{"formula": "IrPdZr2", "sg": "Amm2, No. 38", "xc": "ML-r2SCAN meta-GGA", "cohesive energy with spin-orbit coupling [eV/atom]": 6.27}
{"formula": "I4OPbTc", "sg": "C2/m, No. 12", "xc": "ML-r2SCAN+rVV10", "cohesive energy with spin-orbit coupling [eV/atom]": 2.96}
{"formula": "As6La4Se3Y3Zr", "sg": "F-43m, No. 216", "xc": "ML-r2SCAN+rVV10", "cohesive energy with spin-orbit coupling [eV/atom]": 5.46}
{"formula": "Mg2Pt2Ge3", "sg": "C2/m", "xc": "ML-r2SCAN meta-GGA", "cohesive energy with spin-orbit coupling [eV/atom]": 4.05}
{"formula": "Bi2GePd9", "sg": "P4/mmm, No. 123", "xc": "ML-r2SCAN meta-GGA", "cohesive energy with spin-orbit coupling [eV/atom]": 3.93}
{"formula": "F4MgMo2O6Zn", "sg": "Cmcm, No. 63", "xc": "ML-r2SCAN meta-GGA", "cohesive energy with spin-orbit coupling [eV/atom]": 5.08}
{"formula": "BaCu4O5", "sg": "I4/mmm", "xc": "ML-r2SCAN meta-GGA", "cohesive energy with spin-orbit coupling [eV/atom]": 4.36}
{"formula": "Ca2SeSn2Te3", "sg": "P21/m, No. 11", "xc": "ML-r2SCAN+rVV10", "cohesive energy with spin-orbit coupling [eV/atom]": 3.64}
{"formula": "Co5Ni", "sg": "P4/mmm", "xc": "ML-r2SCAN meta-GGA", "cohesive energy with spin-orbit coupling [eV/atom]": 4.61}
{"formula": "K5OFBr2", "sg": "Immm", "xc": "ML-r2SCAN+rVV10", "cohesive energy with spin-orbit coupling [eV/atom]": 3.16}
{"formula": "FeGaNiPd", "sg": "F-43m, No. 216", "xc": "ML-r2SCAN meta-GGA", "cohesive energy with spin-orbit coupling [eV/atom]": 4.28}
{"formula": "K4V2O5Se2", "sg": "Cc", "xc": "ML-r2SCAN meta-GGA", "cohesive energy with spin-orbit coupling [eV/atom]": 4.56}
{"formula": "Ca2Ga3Sn", "sg": "Cm, No. 8", "xc": "ML-r2SCAN meta-GGA", "cohesive energy with spin-orbit coupling [eV/atom]": 3.11}
{"formula": "GaP3Se6", "sg": "Cmc21, No. 36", "xc": "ML-r2SCAN+rVV10", "cohesive energy with spin-orbit coupling [eV/atom]": 3.10}
{"formula": "NbNi4", "sg": "I4/m, No. 87", "xc": "ML-r2SCAN meta-GGA", "cohesive energy with spin-orbit coupling [eV/atom]": 5.09}
{"formula": "Ag2Au8V", "sg": "C2/m, No. 12", "xc": "ML-r2SCAN meta-GGA", "cohesive energy with spin-orbit coupling [eV/atom]": 3.62}
{"formula": "Ga2IrMn2RhTi2", "sg": "P-4m2, No. 115", "xc": "ML-r2SCAN meta-GGA", "cohesive energy with spin-orbit coupling [eV/atom]": 4.74}
{"formula": "PdSe4Te", "sg": "C2/m, No. 12", "xc": "ML-r2SCAN+rVV10", "cohesive energy with spin-orbit coupling [eV/atom]": 2.95}
{"formula": "C3LuTa2", "sg": "Immm, No. 71", "xc": "ML-r2SCAN meta-GGA", "cohesive energy with spin-orbit coupling [eV/atom]": 7.65}
{"formula": "N3SbSc4", "sg": "P63/mmc, No. 194", "xc": "ML-r2SCAN meta-GGA", "cohesive energy with spin-orbit coupling [eV/atom]": 5.92}
{"formula": "IrO4Sr2", "sg": "R-3m, No. 166", "xc": "ML-r2SCAN meta-GGA", "cohesive energy with spin-orbit coupling [eV/atom]": 5.22}
{"formula": "TlSbS2", "sg": "P21/c", "xc": "ML-r2SCAN+rVV10", "cohesive energy with spin-orbit coupling [eV/atom]": 3.02}
{"formula": "Hf4PdPt3Sr2", "sg": "P-4m2, No. 115", "xc": "ML-r2SCAN meta-GGA", "cohesive energy with spin-orbit coupling [eV/atom]": 5.59}
{"formula": "B2La2N2NiPt", "sg": "P-4m2, No. 115", "xc": "ML-r2SCAN meta-GGA", "cohesive energy with spin-orbit coupling [eV/atom]": 6.12}
{"formula": "C2Ca5Sn2", "sg": "Pbam, No. 55", "xc": "ML-r2SCAN meta-GGA", "cohesive energy with spin-orbit coupling [eV/atom]": 3.99}
{"formula": "Ca2OPb2Se3", "sg": "Pmn21, No. 31", "xc": "ML-r2SCAN+rVV10", "cohesive energy with spin-orbit coupling [eV/atom]": 3.98}
{"formula": "Pd7Ru", "sg": "Fm-3m, No. 225", "xc": "ML-r2SCAN meta-GGA", "cohesive energy with spin-orbit coupling [eV/atom]": 4.28}
{"formula": "Al3Ta2V2", "sg": "I4/mmm, No. 139", "xc": "ML-r2SCAN meta-GGA", "cohesive energy with spin-orbit coupling [eV/atom]": 5.22}
{"formula": "Br2CGdY", "sg": "P3m1, No. 156", "xc": "ML-r2SCAN+rVV10", "cohesive energy with spin-orbit coupling [eV/atom]": 5.30}
{"formula": "Au4C2GeLa", "sg": "I-4m2, No. 119", "xc": "ML-r2SCAN meta-GGA", "cohesive energy with spin-orbit coupling [eV/atom]": 4.83}
{"formula": "Ni2Sb3", "sg": "P21/c, No. 14", "xc": "ML-r2SCAN+rVV10", "cohesive energy with spin-orbit coupling [eV/atom]": 3.71}
{"formula": "Ga10Pt6Ta5TeW17", "sg": "R-3m, No. 166", "xc": "ML-r2SCAN meta-GGA", "cohesive energy with spin-orbit coupling [eV/atom]": 6.10}